Estimates for ideal, clean interfaces

compound; method; remark; interfacial work of separation [J m-2]
P63/mmc Tm(10-11) on P4/mmm MnPt(110); surrogate r2SCAN+rVV10; -; 3.58
film of MgB2(0001) on CuAl2(110); surrogate r2SCAN+rVV10; -; 3.82
film of Ac(111) on Mg2Ge(111); surrogate r2SCAN+rVV10; this method failed a lab check: work of separation; 1.19
film of ScPd3(111) on YCo5(0001); surrogate r2SCAN+rVV10; -; 3.79
film of LaPd3(111) on Ta2N(0001); surrogate r2SCAN+rVV10; -; 3.86
P63/mmc MgMoN2(0001) on Fm-3m K2SiF6(111); surrogate r2SCAN+rVV10; -; 0.84
film of Nb3Se4(11-20) on RbHoO2(0001); surrogate r2SCAN+rVV10; this method failed a lab check: work of separation; 0.54
film of tetragonal GeO2(100) on CaCl2(110); surrogate r2SCAN+rVV10; -; 0.57